Surrogate-model predictions

trigonal Ni₂In₃(101̄0) on a hexagonal MoS₂(0001) substrate by ML-estimated r²SCAN+rVV10 (remark: this method failed a lab check: work of separation) -> work of separation W_sep 0.87 J/m^2
A15 W(100) on a SiO₂(001) [I4̄2d] substrate by ML-estimated r²SCAN+rVV10 (remark: this method failed a lab check: work of separation) -> work of separation W_sep 3 J/m^2
La(001) on Ta₂Si(112) by ML-estimated r²SCAN+rVV10 (remark: this method has passed no lab check, and failed one on pairs that react) -> work of separation W_sep 2.77 J/m^2
cubic Ti₂C(100) on a cubic CoSi(100) substrate by ML-estimated r²SCAN+rVV10 -> work of separation W_sep 3.94 J/m^2
monoclinic Pd₇Se₂(001) on a rhombohedral LiPb(101̄1) substrate by ML-estimated r²SCAN+rVV10 -> work of separation W_sep 2.21 J/m^2
In(101) on SrO-ended SrTiO₃(001) by ML-estimated r²SCAN+rVV10 (remark: this method failed a lab check: a work of adhesion's change between two substrates) -> work of separation W_sep 0.62 J/m^2
rutile-type RuO₂(110) on a marcasite-type OsSb₂(110) substrate by ML-estimated r²SCAN+rVV10 (remark: this method failed a lab check: work of separation) -> work of separation W_sep 1.21 J/m^2
cubic YH₂(110) on a tetragonal Ta₃B₂(110) substrate by ML-estimated r²SCAN+rVV10 -> work of separation W_sep 2.51 J/m^2
tetragonal Cu₂ZnSiTe₄(001) on a triclinic Nb₂Se₉(001) substrate by ML-estimated r²SCAN+rVV10 -> work of separation W_sep 0.58 J/m^2
K(110) on V2O5(001) (shcherbinaite structure) by ML-estimated r²SCAN+rVV10 (remark: this method failed a lab check: a work of adhesion's change between two substrates) -> work of separation W_sep 1.8 J/m^2
hexagonal ZnO(101̄0) on a HfO₂(001) [Pbca] substrate by ML-estimated r²SCAN+rVV10 -> work of separation W_sep 1.56 J/m^2
cubic ScAs(100) on an orthorhombic TiSi(110) substrate by ML-estimated r²SCAN+rVV10 -> work of separation W_sep 1.39 J/m^2
Pm-3m CoGa(110) on Immm Nb3B4(101) by ML-estimated r²SCAN+rVV10 -> work of separation W_sep 3.72 J/m^2
hexagonal YSi₂(101̄0) on a tetragonal Mo₂N(100) substrate by ML-estimated r²SCAN+rVV10 -> work of separation W_sep 3.38 J/m^2
B1 NaH(100) on a monoclinic BiO₂(100) substrate by ML-estimated r²SCAN+rVV10 -> work of separation W_sep 0.78 J/m^2
scheelite ZrGeO₄(112) on a rhombohedral RbSmS₂(0001) substrate by ML-estimated r²SCAN+rVV10 -> work of separation W_sep 0.39 J/m^2
tetragonal NbP(101) on an anosovite-type Ta₃N₅(001) substrate by ML-estimated r²SCAN+rVV10 (remark: this method failed a lab check: work of separation) -> work of separation W_sep 2.14 J/m^2
tetragonal TiAlN₂(001) [rock salt (100)] on a pyrite CuS₂(100) substrate by ML-estimated r²SCAN+rVV10 -> work of separation W_sep 2 J/m^2
hexagonal WC(101̄0) on a hexagonal Mg(0001) substrate by ML-estimated r²SCAN+rVV10 -> work of separation W_sep 2.75 J/m^2
P4/mmm CoPt(101) on P4/mmm NbRu(111) by ML-estimated r²SCAN+rVV10 -> work of separation W_sep 4.41 J/m^2
cubic LaCd(111) on a Cu3Au-type VIr₃(110) substrate by ML-estimated r²SCAN+rVV10 -> work of separation W_sep 3.77 J/m^2
monoclinic Hf₂Te(100) on a B1 HoS(100) substrate by ML-estimated r²SCAN+rVV10 -> work of separation W_sep 1.18 J/m^2
orthorhombic CaSnO₃(001) on a cubic ZnAl₂O₄(110) substrate by ML-estimated r²SCAN+rVV10 -> work of separation W_sep 2.95 J/m^2
P6222 TaGe2(0001) on Fm-3m Pd(111) by ML-estimated r²SCAN+rVV10 -> work of separation W_sep 4.14 J/m^2